Approximate values from a learned model for real and hypothetical materials (not calculations).

When the (100) surface of LaInAsPS6 (P21) is calculated with ML-r2SCAN+rVV10, the valence band maximum below the vacuum level is 6.0 eV.

We ran ML-r2SCAN+rVV10 with HSE06 band edges on LaGaO3 (110) [Pnma] with a KAgO (101) [I4/mmm] overlayer and found that its E_v(KAgO) - E_v(LaGaO3) is 1.6 eV.

When interstitial H in H24C23N9O8 (P-1) (in the growth that favours it most) is calculated with ML-r2SCAN with HSE06 band edges (remark: further charges may be stable), the defect formation energy at mid-gap is 0.8 eV.

We ran ML-r2SCAN+rVV10 on Fm-3m Na2Te(110) on F-43m BP(110) (remark: this method failed a lab check) and found that its ideal work of separation is 0.7 J/m².

We ran ML-r2SCAN on glassy Ni-Zr-N (10 at.% Zr and 4 at.% N, balance Ni) (remark: a learned potential made the glass) and found that its energy of formation ΔE_f is -0.1 eV per atom.

When Pa-3 PtAs2(110) on Ia-3d Y3Al5O12(100) is calculated with ML-r2SCAN+rVV10 with HSE06 band edges, the E_v(PtAs2) - E_v(Y3Al5O12) is 3.1 eV.

When AgAlPd2O6 (Cmmm) is calculated with ML-r2SCAN, the E_form is -1.0 eV per atom.

We ran ML-r2SCAN+rVV10, quasi-harmonic to first order on Ba5As4 (Cmce) and found that its mean linear thermal expansion coefficient at 300 K from r2SCAN is 15 10⁻⁶/K.